Approximate values from a learned model for real and hypothetical materials (not first-principles results).

Formula & Method & Remark & Electron barrier [eV] \\
\hline
erbium (0001) (P6_3/mmc) on a bismuth telluride (0001) (R-3m) substrate & ML-r2SCAN+rVV10 with HSE06 band edges & this method failed a lab check; 4f levels left out & -0.60 \\
pentatungsten trisilicide (110) (I4/mcm) on an yttrium fluorosulfide (0001) (P6_3/mmc) substrate & ML-r2SCAN+rVV10 with HSE06 band edges & this method failed a lab check & 0.93 \\
P63/mmc Mo2GaC(0001) on Ama2 Sr2GeSe4(010), fit 2 & ML-r2SCAN+rVV10 with HSE06 band edges & this method failed a lab check & 0.45 \\
aluminum (111) (Fm-3m) on a Te2SO7 (010) (Pmn2_1) substrate & ML-r2SCAN+rVV10 with HSE06 band edges & this method failed a lab check & 1.25 \\
ZrRu (110) (Pm-3m) on a barium zinc oxysulfide (010) (Cmcm) substrate & ML-r2SCAN+rVV10 with HSE06 band edges & this method failed a lab check & 0.48 \\
P6/mmm LaCu2(10-11) on Ama2 Sr2GeSe4(100), fit 2 & ML-r2SCAN+rVV10 with HSE06 band edges & this method failed a lab check & 0.36 \\
yttrium sesquicarbide (110) (I-43d) on a zinc orthostannate (101) (Imma) [spinel (111)] substrate & ML-r2SCAN+rVV10 with HSE06 band edges & this method failed a lab check & -0.38 \\
Fm-3m NbN(100) on C2/c Y2GeO5(10-1) & ML-r2SCAN+rVV10 with HSE06 band edges & this method failed a lab check & 1.21 \\
CuAu3 (110) (Pm-3m) on a cadmium sulfide (110) (F-43m) substrate & ML-r2SCAN+rVV10 with HSE06 band edges & this method failed a lab check & 0.40 \\
SmRh (100) (Pm-3m) on a zinc germanium arsenide (100) (I-42d) substrate, coincidence cell 2 & ML-r2SCAN+rVV10 with HSE06 band edges & this method failed a lab check; 4f levels left out & 0.56 \\
P4/nmm HfSiS(001) on Fm-3m CaTe(100) & ML-r2SCAN+rVV10 with HSE06 band edges & this method failed a lab check & 1.86 \\
Nb21S8 (110) (I4/m) on a barium zirconate (100) (Pm-3m) substrate & ML-r2SCAN+rVV10 with HSE06 band edges & this method failed a lab check & 0.86 \\
lanthanum bismuthide (100) (Fm-3m) on a barium iodide (001) (Pnma) substrate & ML-r2SCAN+rVV10 with HSE06 band edges & this method failed a lab check & 1.43 \\
P6422 TaSi2(10-10) on F-43m BP(111)A, fit 3 & ML-r2SCAN+rVV10 with HSE06 band edges & this method failed a lab check & 1.18 \\
gold (100) (Fm-3m) on a SrIn2P2 (0001) (P6_3/mmc) substrate & ML-r2SCAN+rVV10 with HSE06 band edges & this method failed a lab check & 0.97 \\
C2/c Cu6Sn5(001) on P42/mnm SnO2(100), fit 2 & ML-r2SCAN+rVV10 with HSE06 band edges & this method failed a lab check & -0.36 \\
carbon (0001) (P6_3/mmc) on a potassium hydride (100) (Fm-3m) substrate & ML-r2SCAN+rVV10 with HSE06 band edges & this method failed a lab check & 3.97 \\
molybdenum phosphide (10-10) (P-6m2) on a zinc sulfide (0001)A (P6_3mc) [4H polytype] substrate & ML-r2SCAN+rVV10 with HSE06 band edges & this method failed a lab check & 1.62 \\
Fm-3m LaSb(100) on R-3c GaF3(0001) & ML-r2SCAN+rVV10 with HSE06 band edges & this method failed a lab check & 1.10 \\
CuAl (001) (C2/m) on a lithium orthoniobate (100) (I-43m) substrate & ML-r2SCAN+rVV10 with HSE06 band edges & this method failed a lab check & 0.89 \\
Pd5B2 (100) (C2/c) on a HZO (001) (P2_1) [ferroelectric hafnia (100)] substrate & ML-r2SCAN+rVV10 with HSE06 band edges & this method failed a lab check & 1.60 \\
trinickel phosphide (110) (I-4) on a Zr3GeO8 (001) (I-42m) substrate & ML-r2SCAN+rVV10 with HSE06 band edges & this method failed a lab check & 1.64 \\
platinum ditelluride (0001) (P-3m1) on a germanium dioxide (100) (P4_2/mnm) substrate & ML-r2SCAN+rVV10 with HSE06 band edges & this method failed a lab check & -0.11 \\
zirconium carbide (100) (Fm-3m) on an indium antimonide (110) (F-43m) substrate & ML-r2SCAN+rVV10 with HSE06 band edges & this method failed a lab check & -0.14 \\
P63/mmc Ru(10-10) on F-43m ThNiSn(100) & ML-r2SCAN+rVV10 with HSE06 band edges & this method failed a lab check & 0.06 \\
PtCoO2 (11-20) (R-3m) on a cadmium bromide (0001) (P6_3mc) [4H polytype] substrate & ML-r2SCAN+rVV10 with HSE06 band edges & this method failed a lab check & 0.34 \\
nickel (111) (Fm-3m) on an aluminum nitride (10-10) (P6_3mc) substrate & ML-r2SCAN+rVV10 with HSE06 band edges & this method failed a lab check & 3.11 \\
Im-3m Mo(111) on R3c BiFeO3(11-20) & ML-r2SCAN+rVV10 with HSE06 band edges & this method failed a lab check & 1.15 \\
copper(II) sulfide (0001) (P6_3/mmc) on a boron (10-11) (R-3m) substrate & ML-r2SCAN+rVV10 with HSE06 band edges & this method failed a lab check & 1.73 \\
cesium (110) (Im-3m) on a strontium zirconate (100) (Pm-3m) substrate & ML-r2SCAN+rVV10 with HSE06 band edges & this method failed a lab check & 0.34 \\
tantalum disilicide (10-11) (P6_422) on a boron nitride (0001) (P6_3/mmc) substrate, coincidence cell 2 & ML-r2SCAN+rVV10 with HSE06 band edges & this method failed a lab check & 3.00 \\
P6/mmm VB2(10-12) on Pm-3m RbHgF3(100), fit 2 & ML-r2SCAN+rVV10 with HSE06 band edges & this method failed a lab check & -0.14 \\